Neural-network predictions (not calculations)

ML-r2SCAN with hybrid band edges run on amorphous Hf0.6Si0.4O2 on InAs (remark: a learned potential made the glass; this method failed a lab check) finished: electron barrier = 4.02 eV
ML-DFT-r2SCAN run on Te–Sc–O glass (27.3 at.% Te, 7.3 at.% Sc and 65.5 at.% O) (remark: a learned potential made the glass) finished: formation energy = -1.79 eV/atom
ML-DFT-HSE06 run on Co₂Si₃Se₃ (R3̄) finished: estimated band gap = 1.33 eV
ML-DFT-HSE06 run on Ce₂N₂Te (101̄0) surface (P3̄m1), from the bulk band edges finished: ionization potential = 5.29 eV
ML-r2SCAN+rVV10 run on Si–Y–O glass (19.2 at.% Si, 17 at.% Y and 63.8 at.% O) (remark: a learned potential made the glass) finished: Young's modulus = 91 GPa
ML-r2SCAN+rVV10 with HSE06 band edges run on KCl (100) (Fm3̄m)/BaSrTi₂O₆ (110) (I4mm) [perovskite (100)] junction finished: valence offset (film less substrate) = -0.41 eV
ML-DFT-r2SCAN run on ordered HfSi₂.₅Ge₂.₅N₈ (Cc) (remark: without LO-TO splitting) finished: highest zone-center phonon = 1074 cm-1
ML-DFT-r2SCAN run on Na contact to H-terminated diamond (110) finished: interface energy = -0.65 J/m²
ML-DFT-r2SCAN run on ScCoNiGa (F4̄3m) finished: estimated band gap = 0.00 eV
ML-r2SCAN+U run on Eu₂SiO₃Cl₂ (I4/m) finished: formation energy = -3.09 eV/atom
ML-DFT-r2SCAN run on amorphous B87La13 oxide (remark: a learned potential made the glass) finished: static dielectric constant = 6.34
ML-r2SCAN+rVV10 with HSE06 band edges run on C2/c Y2MoO6(010) on C2/c GdNbO4(110) (remark: 4f levels left out) finished: valence offset (film less substrate) = 0.17 eV
ML-DFT-r2SCAN run on amorphous SiO₂/HfO₂ with a mixed-oxide dipole layer (75% Cs, 25% Mo) (remark: a learned potential made the glass; this method failed a lab check; the HfO2 is largely crystalline) finished: threshold shift = -1.741 V
ML-DFT-HSE06 run on B₁₅H₁₁Br₂P₃Ru (P4₂/n) finished: estimated band gap = 2.73 eV
ML-DFT-r2SCAN run on B₄AsC₂ (011̄) surface (P1), from the bulk band edges finished: ionization potential = 5.20 eV
ML-DFT-r2SCAN run on Mo solute in hcp Co at 700 K finished: free energy of segregation to grain boundaries = -0.25 eV